Surrogate-model predictions

monoclinic HfO2 (P21/c), Ta on the Hf sublattice as a nearest neighbour of Fe on the Hf sublattice by surrogate HSE06 (remark: shallow levels aren't counted) -> location of ε(-1/-2) above the valence band edge 5.04 eV
alpha-Al2O3 (R-3c), Y atom occupying an Al site beside Fe replacing an Al atom by estimated HSE06 (remark: shallow levels aren't counted) -> ε(+2/+1) referenced to the valence band edge 0.51 eV
4H-SiC, complex of Ag on the C site and a Co interstitial by surrogate HSE06 (remark: shallow levels aren't counted) -> E(0/-1) − E_VBM 1.84 eV
β-Ga2O3, P-on-Ga substitution directly beside substitutional Ti on the Ga site by ML-predicted HSE06 (remark: shallow levels aren't counted) -> transition level above valence band (+1/0) 3.78 eV